These calculated values have been blurred a little, so none is exact.

The approximate PBE0 result for the trap level E_t − E_v (−1/−2) of Ti substituting for Hf next to a Si-on-Hf antisite in hafnon (HfSiO₄) is about 6.05 eV.
For N on O's site next to a vacancy of O in MgO (Fm-3m) (remark: N_O–v_O(+5) may not be converged), we find the approximate PBE0 trap level E_t − E_v (+5/+2) to be about 0.84 eV.
The approximate PBE0 result for the trap level E_t − E_v (−1/−2) of Zr substituting for La next to Sr substituting for La in A-type La₂O₃ (remark: the host may rearrange around Sr_La–Zr_La(-1)) is 5.8 eV.
Estimated trap level E_t − E_v (0/−1) for Y substituting for Zr next to Ta substituting for Zr in m-ZrO₂ (approximate HSE06): about 4.5 eV.
If you need the trap level E_t − E_v (−1/−2) for a vacancy of La next to a vacancy of O in hexagonal La2O3 (P-3m1), approximate r2SCAN gives 3.47 eV.
Next is P on Si's site next to Ti on Si's site in beta-Si3N4 (P63/m) (remark: some electrons of P_Si–Ti_Si(-3) may be the host's own; some electrons of P_Si–Ti_Si(-4) may be the host's own; P_Si–Ti_Si(-4) may not be converged), where approximate r2SCAN puts the trap level E_t − E_v (−3/−4) at 5.25 eV.
